Machine-learning estimates, not calculations

monoclinic HfO<sub>2</sub> in P2<sub>1</sub>/c, monoclinic, substitutional silver impurity at the hafnium site complexed with a substitutional iron impurity at the hafnium site
functional: ML-HSE06
binding energy of the complex (> 0 is attractive) for (Ag<sub>Hf</sub>–Fe<sub>Hf</sub>)<sup>3-</sup> formed from Ag<sub>Hf</sub><sup>2-</sup> + Fe<sub>Hf</sub><sup>-</sup>: 0.08 eV

wurtzite GaN in P63mc, Ba on Ga's site next to Na on Ga's site
functional: ML-estimated HSE06
remark: shallow levels aren't counted
ε(0/-) − E<sub>v</sub>: 1.03 eV

wurtzite AlN in P63mc, Ta on Al's site next to a vacancy of Al
functional: ML-predicted HSE06
binding energy of the complex (> 0 is attractive) for (Ta<sub>Al</sub>–V<sub>Al</sub>)<sup>2-</sup> formed from Ta<sub>Al</sub><sup>+</sup> + V<sub>Al</sub><sup>3-</sup>: 2.17 eV

diamond cubic Si in Fd-3m, As on Si's site next to interstitial Li
functional: ML-HSE06
binding energy of the complex (> 0 is attractive) for (As<sub>Si</sub>–Li<sub>i</sub>)<sup>2+</sup> formed from As<sub>Si</sub><sup>+</sup> + Li<sub>i</sub><sup>+</sup>: -0.47 eV

A-La<sub>2</sub>O<sub>3</sub>, substitutional aluminum impurity at the lanthanum site complexed with copper at an interstitial site
functional: ML-predicted HSE06
binding energy of the complex (> 0 is attractive) for neutral pair from neutral constituents: 0.83 eV

2H-WS<sub>2</sub> in P6<sub>3</sub>/mmc, hexagonal, sulfur vacancy complexed with chlorine at an interstitial site
functional: ML-HSE06
binding energy of the complex (> 0 is attractive) for neutral pair from neutral constituents: 1.89 eV

monoclinic ZrO<sub>2</sub>, substitutional boron impurity at the zirconium site complexed with a substitutional magnesium impurity at the zirconium site
functional: estimated HSE06
remark: shallow levels aren't counted
ε(0/-) − E<sub>v</sub>: 1.18 eV

wurtzite ZnO, niobium–vacancy pair moving on the zinc sublattice, doubly negative
functional: ML-r2SCAN
migration barrier: 1.38 eV